Estimates, from a fitted model

For each compound: ML-estimated stiffness coefficient C13 [gigapascals]; ML-estimated volume per atom [Å³]; ML-estimated Young's modulus [GPa]
P6422 MnSi2 = 73 12.11 310
F2 = 2.73 15.15 9
MgTaVC = 91 13.90 230
P63/mmc TmMg2 = 25.2 25.2 65
Sm0.95Gd0.05 = 22.4 33.3 49
Ru2Si = 190 13.08 290
EuGa2As5 = 30.1 22.9 77
RbLaTa3Ag3S11 = 32.2 22.3 66
HfF2 = 67 12.95 120
CoMoC2 = 214 9.44 390
NB2 = 43.0 8.16 340
Mn7GeO12 = 120 10.29 160
MgGe2 = 32.1 21.4 67
AlS = 11.1 20.9 53
Sr2AlH2F5 = 39.7 12.61 90
CuSb2 = 54 22.9 80
Ti0.06Li1.94 = 11.4 21.4 10
Fe0.98Zn0.01Sr0.002Ca0.008SiO3 = 75 10.98 130
Fe2Se3 = 22.1 18.20 47
MnHfO3 = 115 11.98 190
RbLiMoO4 = 18.6 17.79 31
Li8HfN6 = 38.5 9.35 150
Cr0.99Mg0.01CO3 = 85 9.53 180
Y6SO12 = 91 13.36 170
CeIn5Cu = 47.9 23.7 90
Zr3Mn3GeAl2 = 66 16.67 190
MgBrF = 18.2 18.67 59
Co2Sb2P = 73 16.88 180
PbHf0.19Ti0.81Fe0.002O3 = 71 13.09 110
CO4Zn2 = 85 10.99 90
RbNa4YbPt2O8 = 41.8 13.15 100